ML estimates for real and hypothetical materials (not calculations).

ML-r2SCAN predicts that the zirconium cobalt silver antimonide Zr2CoAgSb2 [Pm] has an electron effective mass of 1.4 electron masses.
ML-r2SCAN gives the Mg-Cu-Sn compound Mg5Cu6Sn [Immm] a plasma frequency of 6.5 eV.
ML-r2SCAN+rVV10 predicts that cubic Xe(110) grown on hexagonal Ru(0001) (remark: this method failed a lab check) has a work of separation of 0.4 J/m².
ML-r2SCAN predicts that the scandium tantalum titanium nitride Sc3TaTi2N4 [P-6] has a phonon-limited resistivity at 300 K of 41 μΩ cm.
ML-r2SCAN+rVV10 and PBEsol+U predicts that MnPTe3 [R-3] has a static dielectric constant of 18.
ML-r2SCAN gives ordered AuIn0.5Ga0.5O3 [C2/c] an electron effective mass of 1.2 electron masses.
ML-r2SCAN predicts that a Sr3Sn/a-Al2O3 stack (remark: a learned potential made the glass) has a unrelaxed work of separation of 2.4 J/m².
ML-r2SCAN gives the BaCa8LaY6Se16(-122) surface [P-1] a work function of 2.2 eV.